Estimates, from a fitted model

For each compound: ML-estimated atomic volume Ω [Å³]; ML-estimated polycrystalline Young's modulus [gigapascals]
TlH2C5.8O0.2S4Cl4N2: 18.23 14.5
P1.2Sb0.8Te3: 29.0 42.4
Rb3Yb3Mo4Se2S12: 24.2 49.9
Pr3InSe3O3 (P-1, No. 2): 20.9 91
Cs0.42Rb2.58BiCl6: 34.0 18.8
Sm0.8Nd0.2CoAsBr: 21.7 75
LuHAu: 15.18 110
Al2VBr8: 30.8 15.6
BaVHO4: 14.11 55
EuMgBiF: 23.7 64
K2GaSb2: 35.6 22.8
LiAl2H6BrO6: 10.78 53
Pd3P4H12 (Im-3m, No. 229): 11.00 41.8
LaCoGeH (P4/nmm, No. 129): 16.47 118
FeCo7Ir2: 12.00 242
K3BrWS3O: 28.2 19.9